Estimates, from a fitted model

Columns: ML-estimated bandgap [eV]; ML-estimated highest phonon frequency [wavenumbers]; ML-estimated Debye temperature Θ_D [K]; ML-estimated heat conductivity [W/(m K)]
Cd4 K1 Se18 Tb9: 1.9, 220, 194, 1.58
NaN0.97Cl0.03O3: 4.3, 1400, 328, 2.03
Cu1 Ga1 Hg2 O4: 1.5, 720, 231, 2.62
K3CeGa3S8: 2.8, 420, 245, 1.11
Eu$_2$Sn$_{0.16}$Ge$_{1.84}$Se$_5$: 1.6, 270, 197, 1.00
Be$_{0.6}$Mg$_{0.4}$Ag$_2$SiSe$_4$: 2.6, 510, 212, 0.399
O8 Rb1 Ti3 Tm1: 3.2, 890, 456, 1.65
Pb1 Rb1 S3 Tl3: 1.6, 260, 120, 0.415